ML-r2SCAN+rVV10 gives a-Bi$_{25.3}$Ta$_{8.3}$Hf$_{2.5}$O$_{63.8}$ (remark: a learned potential made the glass) a ρ of 8.57 g/cm^3.
ML-r2SCAN+rVV10 gives Ba₆Rh₂AsBr₃ (P1̄, triclinic) a ΔH$_f$ of -1.40 eV/atom.
ML-DFT (r2SCAN) gives a neutral Mo vacancy in CrMo (R-3m) (Mo-rich) a formation energy of 3.04 eV.
ML-RPBE predicts that the Ni$_3$FeBaSc (01$\bar{1}$2) surface (R3m) has an E$_{ads}$(O) from RPBE of -2.05 eV.
ML-r2SCAN with HSE06's shift predicts that amorphous Ta60P21Mg19 oxide (remark: a learned potential made the glass; this method failed a lab check) has a predicted Tauc band gap of 4.87 eV.
ML-r2SCAN+rVV10 predicts that Al$_3$ReDy$_2$ (P6$_3$/mmc) has a bulk modulus B of 110 GPa.
ML-r2SCAN with HSE06 band edges predicts that a hydrogen interstitial defect (H$_{\mathrm{i}}$) in Sn$_3$N$_4$ (Fd$\bar{3}$m) (in the growth that favours it most) (remark: further charges may be stable) has a formation energy with the Fermi level at midgap of 0.18 eV.
ML-r2SCAN+U predicts that GaVAlBaO$_6$ (P2/c) has a hole mass of 16.8 m_e.